Rb3HfGa2AgCl14 [No. 2] by ML-r2SCAN+rVV10 → predicted band gap 3.36 eV
ordered ZnSnP0.5As1.5 [No. 5], Li(Zn), in the growth that favours it most by ML-r2SCAN with HSE06 band edges (remark: further charges may be stable) → energy of defect formation with the Fermi level at the gap centre 0.45 eV
KSc(SO4)2 [No. 164] by ML-r²SCAN → r2SCAN electronic dielectric constant 2.48
Ba2CdH6 [No. 164] by ML-HSE → predicted band gap 2.74 eV